Q: What does ML-HSE06 + SOC give for the Al₀.₆₈₇₅Ga₀.₃₁₂₅As₀.₅₆₂₅Sb₀.₄₃₇₅–InP₀.₁₂₅As₀.₈₇₅ heterointerface, coherently strained to (110)-oriented AlSb (remark: this method failed a lab check)?
A: The conduction band discontinuity ΔEc (positive if higher in InAs₀.₈₇₅P₀.₁₂₅) is -0.90 eV.

Task: estimate the ML-HSE06 + SOC result for the Al₀.₃₁₂₅In₀.₆₈₇₅As–Ga₀.₅Al₀.₅Sb heterointerface, coherently strained to (001)-oriented InP (remark: this method failed a lab check).
Answer: conduction band discontinuity ΔEc (positive if higher in Al₀.₅Ga₀.₅Sb) 0.65 eV

Q: What does ML-HSE06 + SOC give for the InAs–Al₀.₉₃₇₅In₀.₀₆₂₅As heterointerface, coherently strained to (110)-oriented GaSb (remark: this method failed a lab check)?
A: The conduction band discontinuity ΔEc (positive if higher in In₀.₀₆₂₅Al₀.₉₃₇₅As) is 0.80 eV.

Task: estimate the ML-HSE06 + SOC result for In0.5Ga0.5Sb/Al0.6875Ga0.3125As0.3125Sb0.6875 on InP(001) (remark: this method failed a lab check).
Answer: conduction band discontinuity ΔEc (positive if higher in Al₀.₆₈₇₅Ga₀.₃₁₂₅As₀.₃₁₂₅Sb₀.₆₈₇₅) 0.37 eV

Q: What does ML-HSE06 + SOC give for the Ga₀.₀₆₂₅In₀.₉₃₇₅As–Al₀.₃₇₅Ga₀.₆₂₅As₀.₆₂₅P₀.₃₇₅ heterointerface, coherently strained to (001)-oriented Al₀.₃₇₅Ga₀.₆₂₅P (remark: this method failed a lab check)?
A: The conduction band discontinuity ΔEc (positive if higher in Al₀.₃₇₅Ga₀.₆₂₅As₀.₆₂₅P₀.₃₇₅) is 0.78 eV.

Task: estimate the ML-HSE06 + SOC result for the InSb–MgTe heterointerface, coherently strained to (110)-oriented CdTe (remark: this method failed a lab check).
Answer: conduction band discontinuity ΔEc (positive if higher in MgTe) 1.31 eV

Q: What does ML-HSE06 + SOC give for the AlP₀.₂₅As₀.₇₅–Zn₀.₈₁₂₅Mg₀.₁₈₇₅S₀.₄₃₇₅Se₀.₅₆₂₅ heterointerface, coherently strained to (001)-oriented GaAs (remark: this method failed a lab check)?
A: The conduction band discontinuity ΔEc (positive if higher in Zn₀.₈₁₂₅Mg₀.₁₈₇₅S₀.₄₃₇₅Se₀.₅₆₂₅) is 0.03 eV.

Task: estimate the ML-HSE06 + SOC result for In0.625Ga0.375As0.375P0.625/Al0.4375Ga0.5625As on GaAs(110) (remark: this method failed a lab check).
Answer: conduction band discontinuity ΔEc (positive if higher in Al₀.₄₃₇₅Ga₀.₅₆₂₅As) 0.47 eV